Surrogate-model predictions

Q: What does surrogate r2SCAN+rVV10 give for the Sb(0001)/BaO-ended BaSnO3(001) interface (remark: this method failed a lab check: a work of adhesion's change between two substrates)?
A: The work of separation is 0.44 J/m².